{"formula": "amorphous SiO2/HfO2 interface modified by an oxide layer of 50 at.% Be and 50 at.% Tl on a cation basis", "xc": "ML-r2SCAN", "remark": "a learned potential made the glass; this method failed a lab check; the HfO2 is largely crystalline", "threshold voltage shift [V]": -0.720}
{"formula": "amorphous SiO2/HfO2 interface modified by an oxide layer of 75 at.% Ga and 25 at.% Y on a cation basis", "xc": "ML-r2SCAN", "remark": "a learned potential made the glass; this method failed a lab check; the HfO2 is largely crystalline", "threshold voltage shift [V]": -0.034}
{"formula": "amorphous SiO2/HfO2 interface modified by an oxide layer of 75 at.% Tl and 25 at.% Lu on a cation basis", "xc": "ML-r2SCAN", "remark": "a learned potential made the glass; this method failed a lab check; the HfO2 is largely crystalline", "threshold voltage shift [V]": -0.972}
{"formula": "amorphous SiO2/HfO2 interface modified by an oxide layer of 75 at.% Ti and 25 at.% Tl on a cation basis", "xc": "ML-r2SCAN", "remark": "a learned potential made the glass; this method failed a lab check; the HfO2 is largely crystalline", "threshold voltage shift [V]": -0.349}
{"formula": "amorphous SiO2/HfO2 interface modified by an oxide layer of 75 at.% Ta and 25 at.% Po on a cation basis", "xc": "ML-r2SCAN", "remark": "a learned potential made the glass; this method failed a lab check; the HfO2 is largely crystalline", "threshold voltage shift [V]": -0.675}
{"formula": "amorphous SiO2/HfO2 interface modified by an oxide layer of 50 at.% Rb and 50 at.% Lu on a cation basis", "xc": "ML-r2SCAN", "remark": "a learned potential made the glass; this method failed a lab check; the HfO2 is largely crystalline", "threshold voltage shift [V]": -1.144}
{"formula": "amorphous SiO2/HfO2 interface modified by an oxide layer of 75 at.% La and 25 at.% V on a cation basis", "xc": "ML-r2SCAN", "remark": "a learned potential made the glass; this method failed a lab check; the HfO2 is largely crystalline", "threshold voltage shift [V]": -0.502}
{"formula": "amorphous SiO2/HfO2 with an oxide layer of 75% Dy and 25% Eu", "xc": "ML-r2SCAN", "remark": "a learned potential made the glass; this method failed a lab check; the HfO2 is largely crystalline", "threshold voltage shift [V]": -0.406}
{"formula": "amorphous SiO2/HfO2 interface modified by an oxide layer of 50 at.% Dy and 50 at.% Zr on a cation basis", "xc": "ML-r2SCAN", "remark": "a learned potential made the glass; this method failed a lab check; the HfO2 is largely crystalline", "threshold voltage shift [V]": -0.233}
{"formula": "a-SiO2/HoO_x/a-HfO2 (10.9×10¹⁴ Ho atoms/cm² in the interlayer)", "xc": "ML-r2SCAN", "remark": "a learned potential made the glass; this method failed a lab check; the HfO2 is largely crystalline", "threshold voltage shift [V]": -0.340}
{"formula": "amorphous SiO2/HfO2 with an oxide layer of 50% Li and 50% Mg", "xc": "ML-r2SCAN", "remark": "a learned potential made the glass; this method failed a lab check; the HfO2 is largely crystalline", "threshold voltage shift [V]": -0.658}
{"formula": "amorphous SiO2/HfO2 interface modified by an oxide layer of 50 at.% Al and 50 at.% Lu on a cation basis", "xc": "ML-r2SCAN", "remark": "a learned potential made the glass; this method failed a lab check; the HfO2 is largely crystalline", "threshold voltage shift [V]": -0.091}
{"formula": "amorphous SiO2/HfO2 with an oxide layer of 75% Gd and 25% Tc", "xc": "ML-r2SCAN", "remark": "a learned potential made the glass; this method failed a lab check; the HfO2 is largely crystalline", "threshold voltage shift [V]": -0.374}
{"formula": "amorphous SiO2/HfO2 interface modified by an oxide layer of 75 at.% Hg and 25 at.% Sr on a cation basis", "xc": "ML-r2SCAN", "remark": "a learned potential made the glass; this method failed a lab check; the HfO2 is largely crystalline", "threshold voltage shift [V]": -0.909}
{"formula": "amorphous SiO2/HfO2 interface modified by an oxide layer of 75 at.% Cs and 25 at.% Zr on a cation basis", "xc": "ML-r2SCAN", "remark": "a learned potential made the glass; this method failed a lab check; the HfO2 is largely crystalline", "threshold voltage shift [V]": -1.700}
{"formula": "amorphous SiO2/HfO2 with an oxide layer of 75% Al and 25% Te", "xc": "ML-r2SCAN", "remark": "a learned potential made the glass; this method failed a lab check; the HfO2 is largely crystalline", "threshold voltage shift [V]": -0.069}
{"formula": "amorphous SiO2/HfO2 interface modified by an oxide layer of 75 at.% Ti and 25 at.% C on a cation basis", "xc": "ML-r2SCAN", "remark": "a learned potential made the glass; this method failed a lab check; the HfO2 is largely crystalline", "threshold voltage shift [V]": -0.165}
{"formula": "a-SiO2/ThO_x/a-HfO2 (3.6×10¹⁴ Th atoms/cm² in the interlayer)", "xc": "ML-r2SCAN", "remark": "a learned potential made the glass; this method failed a lab check; the HfO2 is largely crystalline", "threshold voltage shift [V]": -0.413}
{"formula": "a-SiO2/NbO_x/a-HfO2 (3.6×10¹⁴ Nb atoms/cm² in the interlayer)", "xc": "ML-r2SCAN", "remark": "a learned potential made the glass; this method failed a lab check; the HfO2 is largely crystalline", "threshold voltage shift [V]": -0.238}
{"formula": "amorphous SiO2/HfO2 interface modified by an oxide layer of 75 at.% Ba and 25 at.% Sr on a cation basis", "xc": "ML-r2SCAN", "remark": "a learned potential made the glass; this method failed a lab check; the HfO2 is largely crystalline", "threshold voltage shift [V]": -1.325}
{"formula": "amorphous SiO2/HfO2 interface modified by an oxide layer of 75 at.% Nb and 25 at.% In on a cation basis", "xc": "ML-r2SCAN", "remark": "a learned potential made the glass; this method failed a lab check; the HfO2 is largely crystalline", "threshold voltage shift [V]": -0.177}
{"formula": "amorphous SiO2/HfO2 interface modified by an oxide layer of 75 at.% Pa and 25 at.% Li on a cation basis", "xc": "ML-r2SCAN", "remark": "a learned potential made the glass; this method failed a lab check; the HfO2 is largely crystalline", "threshold voltage shift [V]": -0.410}
{"formula": "amorphous SiO2/HfO2 interface modified by an oxide layer of 75 at.% B and 25 at.% C on a cation basis", "xc": "ML-r2SCAN", "remark": "a learned potential made the glass; this method failed a lab check; the HfO2 is largely crystalline", "threshold voltage shift [V]": -0.285}
{"formula": "amorphous SiO2/HfO2 interface modified by an oxide layer of 75 at.% Ba and 25 at.% Tb on a cation basis", "xc": "ML-r2SCAN", "remark": "a learned potential made the glass; this method failed a lab check; the HfO2 is largely crystalline", "threshold voltage shift [V]": -1.164}
{"formula": "amorphous SiO2/HfO2 interface modified by an oxide layer of 75 at.% Ga and 25 at.% V on a cation basis", "xc": "ML-r2SCAN", "remark": "a learned potential made the glass; this method failed a lab check; the HfO2 is largely crystalline", "threshold voltage shift [V]": 0.076}
{"formula": "a-SiO2/GdO_x/a-HfO2 (10.9×10¹⁴ Gd atoms/cm² in the interlayer)", "xc": "ML-r2SCAN", "remark": "a learned potential made the glass; this method failed a lab check; the HfO2 is largely crystalline", "threshold voltage shift [V]": -0.446}
{"formula": "amorphous SiO2/HfO2 interface modified by an oxide layer of 75 at.% Li and 25 at.% V on a cation basis", "xc": "ML-r2SCAN", "remark": "a learned potential made the glass; this method failed a lab check; the HfO2 is largely crystalline", "threshold voltage shift [V]": -0.825}
{"formula": "amorphous SiO2/HfO2 interface modified by an oxide layer of 75 at.% Ca and 25 at.% In on a cation basis", "xc": "ML-r2SCAN", "remark": "a learned potential made the glass; this method failed a lab check; the HfO2 is largely crystalline", "threshold voltage shift [V]": -0.733}
{"formula": "amorphous SiO2/HfO2 interface modified by an oxide layer of 75 at.% Ag and 25 at.% Sm on a cation basis", "xc": "ML-r2SCAN", "remark": "a learned potential made the glass; this method failed a lab check; the HfO2 is largely crystalline", "threshold voltage shift [V]": -0.882}
{"formula": "amorphous SiO2/HfO2 interface modified by an oxide layer of 50 at.% C and 50 at.% Ca on a cation basis", "xc": "ML-r2SCAN", "remark": "a learned potential made the glass; this method failed a lab check; the HfO2 is largely crystalline", "threshold voltage shift [V]": -0.766}
{"formula": "amorphous SiO2/HfO2 interface modified by an oxide layer of 75 at.% Te and 25 at.% La on a cation basis", "xc": "ML-r2SCAN", "remark": "a learned potential made the glass; this method failed a lab check; the HfO2 is largely crystalline", "threshold voltage shift [V]": -0.728}